Estimates, from a fitted model

For each compound: ML-estimated incompressibility [GPa]; ML-estimated thermal conductivity k [W/(m K)]; ML-estimated Debye temperature [K]; ML-estimated enthalpy of formation from the elements [eV/at.]
NbP$_{0.12}$B$_{1.88}$ (P6/mmm, #191), 280 57 806 -0.74
K$_{3}$Dy$_{2}$I$_{9}$, 12.4 0.493 114 -1.63
La$_{3}$Al$_{0.6}$Ga$_{0.4}$O, 69 19.5 243 -1.47
TiC$_{0.931}$N$_{0.049}$, 245 40.4 938 -0.99
CrCdC$_{2}$O$_{8}$, 37.8 2.57 309 -1.50
Co$_{0.86}$Se$_{0.14}$, 149 17.6 376 -0.05
Sn(Ge3S4)2, 28.7 0.98 234 -0.36
VSe$_{6}$, 19.2 1.98 151 -0.29
ErNb2 (Fd-3m), 110 12.9 186 -0.02
Ru$_{4}$Sb$_{12}$Te, 96 2.38 262 -0.23
Al$_{0.12}$GaMn$_{1.88}$Co, 142 5.7 414 -0.26
HgCr2Se3.3S0.7, 79 1.52 205 -0.62
YTl3B, 63 17.9 155 -0.19
Zr$_{0.66}$Ti$_{0.34}$CoSb (F$\bar{4}$3m, #216), 133 12.3 395 -0.74
Sr(HO)2, 31.8 8.1 337 -2.01
Mn$_{3}$Cd$_{2}$S$_{8}$, 67 2.12 280 -0.72
LaRu$_{4}$P$_{11.95}$Ge$_{0.05}$, 175 7.6 574 -0.69
InNiBPt2, 193 22.4 255 -0.40
Sn$_{0.15}$Si$_{0.85}$, 86 21.8 475 0.01
RbSrCeS$_{3}$, 37.8 1.45 239 -2.24
NbCrSi$_{2}$B$_{2}$, 214 12.0 721 -0.54
CdEu$_{2}$Sb$_{2}$, 41.1 0.96 190 -0.97
V$_{2}$Co$_{4}$O$_{9}$, 133 3.29 477 -1.84
HfEr$_{2}$O$_{5}$, 151 4.47 395 -3.90
CeGeOs$_{3}$Se$_{10}$, 68 2.41 221 -0.60
FeIrSn, 156 13.3 249 -0.11
Li$_{3}$Ce$_{2}$Mn$_{3}$Te$_{3}$Se$_{12}$, 37.5 0.95 199 -0.99
CsLuSiO$_{4}$ (Pna2$_{1}$, #33), 71 1.74 329 -3.29
CrCdS$_{4}$, 52 2.15 265 -0.59
Cs$_{3}$CoO$_{3}$, 26.4 0.82 159 -1.47
CoBiClO2, 54 1.83 234 -1.28
Hf$_{1.8}$Zr$_{0.2}$N, 187 18.7 341 -1.38